Estimates, from a fitted model

ML-estimated hardness [GPa]
HoH4N2 (I41/amd, no. 141) | 4.40
ClMn2Si2 | 6.6
PtSb0.5643In0.0057Bi1.35 | 5.01
Rb2CoSe2 | 1.07
AgAuSe4 | 1.50
Pt4.87Rh1.13 | 0.79
PrB2Pd3 | 8.2
iridium diboride | 19.5
AlAuGd | 4.27
MgCrMn4 | 6.5
NbCu | 3.64
RhB2 | 17.1
SrSe3Cl14 | 0.68
Zr3CB2 | 16.9
FeNi2.3Cu0.7 | 2.14
IrBr4 | 1.24
EuCuSbS3 | 1.67
HfCu (Fm-3m, no. 225) | 3.71
PdTe4Nb | 2.17
Sc2TaIr5B2 | 12.4
CuFeNi | 1.99
Hf0.66Nb0.34B2 | 20.5
Zn3Se2Cl2 | 1.26
ErZnGe | 3.68
Fe2Ru | 3.43
SbF5 | 1.45
Ti3GeC1.94N0.06 (P63/mmc, no. 194) | 2.79
KH2AsS4 | 1.02
ZrSe | 4.58
Al0.25Au1.75O3 | 7.6
Tl9HoO6 | 1.42
Cr6Te2Ba | 3.72